Machine-learning estimates, not calculations

Calculations on tetragonal CoSn2 (101) grown on hexagonal Tm (0001) with surrogate r2SCAN+rVV10 yield an ideal work of separation (W_sep) of 2.86 J/m².
With surrogate r2SCAN+rVV10, we obtain for cubic HfRu (110) grown on cubic TaC (100) an ideal work of separation (W_sep) of 3.37 J/m².
With surrogate r2SCAN+rVV10, we obtain for cubic LaZn (100) grown on trigonal Ag2F (10-10) an ideal work of separation (W_sep) of 3.53 J/m².
With surrogate r2SCAN+rVV10, we obtain for cubic TaC (100) grown on cubic CrN (100) (remark: this method failed a lab check: work of separation) an ideal work of separation (W_sep) of 1.39 J/m².